Approximate values: calculated results with some random noise added.

The approximate HSE06 hybrid DFT result for the segregation energy (from the interior of GaSb) of interstitial H at the InAs/GaSb(001) interface (1.33×10¹⁴ per cm²) is about -0.05 eV.
Note on the Ge/Si(110) heterojunction with Br incorporated interstitially at the interface (0.8×10¹⁴ per cm²) (remark: another sort of site lies lower): segregation energy (from the interior of Ge) with approximate r2SCAN meta-GGA is -0.06 eV.
For a system consisting of interstitial F at the In0.5Ga0.5As/InP(001) interface (1.43×10¹⁴ per cm²), the approximate HSE06 hybrid DFT segregation energy (from the interior of InP) is about -0.13 eV.
Evaluating the segregation energy (from the interior of In0.5Ga0.5P) for Si in place of Ga or In at the interface of In0.5Ga0.5P on GaAs(001) (1.56×10¹⁴ per cm²) with approximate r2SCAN meta-GGA gives 0.1 eV.
For interstitial F at the Al0.25Ga0.75N/GaN(0001) interface (2.85×10¹⁴ per cm²), the segregation energy (from the interior of Al0.25Ga0.75N) at the approximate r2SCAN meta-GGA level of theory is -0.1 eV.
Within approximate HSE06 hybrid DFT, the segregation energy (from the interior of Ge) for C_Ge at the GaAs/Ge(110) heterointerface (1.46×10¹⁴ per cm²) comes to -0.26 eV.
